Learned estimates of DFT results for materials that may not exist

LaMg4Ga [Pmma], (101) face by ML-r2SCAN meta-GGA → work function φ 3.21 eV
cubic hafnium nitride (100) covered by hexagonal copper aluminum oxide (10-10) by ML-r2SCAN+rVV10 (remark: this method failed a lab check) → work of separation per unit area 1.61 J m-2
Cs2Rb2CdP2 [R-3m] by ML-r2SCAN+rVV10 → predicted energy band gap 0.88 eV
glassy La/Si-doped SrO (15 cation % La and 6 cation % Si) by ML-HSE06 hybrid DFT (remark: a learned potential made the glass) → predicted energy gap including band tails 3.97 eV
ordered MoTe0.5Se0.5S [P63/mmc] by ML-r2SCAN+rVV10 → predicted energy band gap 0.33 eV
amorphous SiO2/HfO2 with a mixed-oxide dipole layer (75% Be, 25% Mg) by ML-r2SCAN meta-GGA (remark: a learned potential made the glass; this method failed a lab check; the HfO2 is largely crystalline) → gate threshold voltage shift -0.029 V
nickel (111)–Al2SiO5 (001) interface by ML-r2SCAN+rVV10 with HSE06 band edges → Schottky barrier height for electrons 3.72 eV
MgCd2ZnSe4 [I-4], In on Cd's site by ML-HSE06 hybrid DFT (remark: further charges may be stable) → (+1/0) CTL above the VBM 2.23 eV
glassy Si-La-Ge-O (cation ratio Si:La:Ge = 46:29:25) by ML-r2SCAN+rVV10 (remark: a learned potential made the glass) → mass density 4.08 g/cc
amorphous SiO2/HfO2 with a mixed-oxide dipole layer (75% Sc, 25% Ge) by ML-r2SCAN meta-GGA (remark: a learned potential made the glass; this method failed a lab check; the HfO2 is largely crystalline) → gate threshold voltage shift -0.119 V
Y3Pd3Al8 [C2/m] by ML-r2SCAN meta-GGA → E_f -0.74 eV/atom
ScSn2/gallium nitride (0001) by ML-r2SCAN with HSE06 band edges (remark: this method failed a lab check) → Schottky barrier height for electrons 0.88 eV